Q: What does ML-r2SCAN+rVV10 with HSE06 band edges give for orthorhombic Cu2CdGeS4 (010) covered by monoclinic La2Si2O7 (011)?
A: The VBO (La2Si2O7 − Cu2CdGeS4) is -1.14 eV.